TaPtS$_{5}$(151) (Cmcm)
functional: an ML model of the study of adsorption in HSE06 (starting from r2SCAN's structures)
adsorption energy E$_{ads}$ of H at the HSE06 level: -0.27 eV

K3In11CuAgS19 (P-4m2), (001) surface
functional: ML-DFT-r2SCAN
VBM depth below vacuum: 3.78 eV

a-Si$_{19.4}$B$_{8.3}$Ge$_{3.8}$Te$_{3.1}$O$_{65.3}$
functional: ML-r2SCAN+rVV10
remark: a learned potential made the glass
gravimetric density: 2.64 g cm⁻³

crystalline Ni$_{3}$W/amorphous Al$_{2}$O$_{3}$ interface, with 7 interfacial O atoms per nm²
functional: ML-DFT-r2SCAN
remark: a learned potential made the glass
work of separation with slabs frozen at the interface geometry: 1.99 J m-2

Ru (11-20)/1L-SnS$_{2}$
functional: ML-r2SCAN+rVV10
unrelaxed interfacial cleavage energy: 7.41 J m-2

Zr3CrIrAgZn3 (P-6)
functional: ML-DFT-r2SCAN
shear modulus: 53 GPa

Bi$_{2}$CdPdO$_{6}$ (P2$_{1}$/c), at a temperature of 300 K
functional: ML-DFT-r2SCAN
isotopically pure lattice thermal conductivity: 2.52 W/m-K

a-Si$_{18.7}$Sc$_{18.3}$Ti$_{2.8}$O$_{40.4}$N$_{19.9}$
functional: an ML model of a learned potential
specific mass: 3.27 g cm⁻³

C12H8AgIN4 (P-1)
functional: ML-DFT-HSE06
predicted E$_{gap}$: 2.80 eV

amorphous cobalt-yttrium-hydrogen (73 at.% Co, 5 at.% Y and 22 at.% H)
functional: ML-DFT-r2SCAN
remark: a learned potential made the glass; the modulus is about 15% above a fully relaxed glass's
E: 131 GPa

Bi$_{2}$TeS$_{2}$ (R3m), F substitutional on Te (FTe)
functional: ML-DD-RSH-CAM
remark: further charges may be stable
donor level (+/0) above E$_{v}$: 1.13 eV

Co4Mn (I4/m), (312) surface
functional: ML-DFT-r2SCAN
γ$_{surf}$: 2.43 J m-2